# Neural-network predictions for materials that may not exist

[ML-HSE06 hybrid DFT] orthorhombic HMgVO₄ in Pnma, orthorhombic, oxygen vacancy (Vac_O) (remark: further charges may be stable): (0/+) donor level above the valence band = 3.78 eV
[ML-r2SCAN meta-GGA] tetragonal cesium perrhenate in I4₁/a, tetragonal: high-frequency dielectric constant = 2.54
[ML-r2SCAN meta-GGA] amorphous 79.5ZrO₂·11.4La₂O₃·9Nb₂O₅ (remark: a learned potential made the glass): static relative permittivity ε_r = 24.3
[ML-r2SCAN+rVV10] Mo3Ir3Pt in P63/m: estimated electronic band gap = 0.00 eV
[ML-r2SCAN+rVV10] trigonal ordered RbMg₀.₅Zn₀.₅P in P-3, trigonal: estimated electronic band gap = 1.43 eV
[ML-DFT (PBEsol)] tetragonal Mn₇Co₃Ir₁₄ in I4/mmm, tetragonal: ρ(300 K) = 32.4 μΩ·cm
[ML-r2SCAN+rVV10 with HSE06 band edges] trigonal Sr₂Bi₂Te₅ in P-3m1, trigonal, bismuth-on-tellurium antisite (Bi_Te), growth conditions most conducive to defect formation (remark: further charges may be stable): formation energy (E_F = E_g/2) = 0.40 eV
[ML-HSE06 hybrid DFT] monoclinic ZrNbO₃N in P2₁/c, monoclinic: high-frequency dielectric constant = 6.40